Machine-learning estimates, not calculations

| Formula | Symmetry | System | Method | Result |
|---|---|---|---|---|
| CaF2 | - | N_F–V_F complex, q = +1, fluorite-type | surrogate HSE06 | hopping barrier for long-range diffusion 1.41 eV |
| TiO2 | - | interstitially diffusing Te with charge +2, anatase | estimated HSE06 | energy barrier for diffusion (excluding formation) 1.2 eV |
| GaP | F-43m | vacancy-mediated N diffusion, zinc-blende, on P's site, paired with a vacancy of P, charge -1 | ML-HSE06 | migration barrier 2.73 eV |
| SiC | - | Lu on Si moving with a neighbouring V_Si in the -1 charge state, 4H | surrogate HSE06 | migration barrier 4.71 eV |